Predictions of a model fitted to DFT for materials that may not exist (not simulated directly)

When Ba3Zr2HfO9 (P-3m1) is calculated with ML-r²SCAN, the static permittivity is 50.0.

We ran ML-r²SCAN and r²SCAN+rVV10 on CrO2(NO3)2 (No. 14) and found that its electronic permittivity is 2.94.

We ran ML-r²SCAN on GdAlTeO6 (No. 149) (temperature: 300) and found that its mean lattice thermal conductivity with one isotope of each element at 300 K by the Boltzmann equation in r2SCAN is 11.3 W/(m K).

When the orthorhombic KNbO3(010)/cubic GaAs(100) heterojunction is calculated with ML-r²SCAN+rVV10 with HSE06 band edges, the valence offset (film less substrate) is -3.52 eV.

We ran ML-r²SCAN+rVV10 on cubic CoSi(100)/orthorhombic Ca2Ge(001) (remark: this method failed a lab check) and found that its work of separation is 1.90 J/m².

When the cadmium self-interstitial in BeCdSe2 (No. 115) is calculated with ML-HSE (remark: further charges may be stable), the transition level above valence band (+1/0) is 2.05 eV.

When Y6ZnSe2S3 (No. 12) is calculated with ML-r²SCAN, the bulk modulus is 81 GPa.

We ran ML-r²SCAN on crystalline Os on amorphous ZrO2 with 7 O/nm² between them (remark: a learned potential made the glass) and found that its unrelaxed work of separation is 1.66 J/m².

We ran an ML model of a learned potential on amorphous 61.1SiO2–25Al2O3–13.9La2O3 (mol%) and found that its density is 3.36 g/cm³.

We ran ML-r²SCAN with HSE06 band edges on a silver-site vacancy in Ag2CaSiSe3S (No. 8) (growth conditions most conducive to defect formation) (remark: further charges may be stable) and found that its formation energy with Fermi level in mid gap is -0.58 eV.

We ran ML-r²SCAN on Ag2ZnS3O8 (No. 4) and found that its electronic permittivity is 3.29.

When the Ru(0001)–1L-GeS interface is calculated with ML-r²SCAN+rVV10 with HSE06 band edges (remark: this method failed a lab check), the electron barrier is 0.87 eV.

When a substitutional fluorine impurity at the selenium site in wurtz-stannite Cu2HgSiSe4 is calculated with ML-DD-RSH-CAM (remark: further charges may be stable), the transition level above valence band (0/-1) is 1.43 eV.

When crystalline Mo3W on ZrO2, interfacial oxygen 2 nm⁻² is calculated with ML-r²SCAN (remark: a learned potential made the glass), the unrelaxed work of separation is 2.98 J/m².

We ran ML-r²SCAN+rVV10 on Zr2VTe6 (No. 12) and found that its bulk modulus is 28.1 GPa.

We ran ML-r²SCAN+rVV10 on Al(001)/MgWO4(−111) (remark: this method failed a lab check) and found that its work of separation is 0.88 J/m².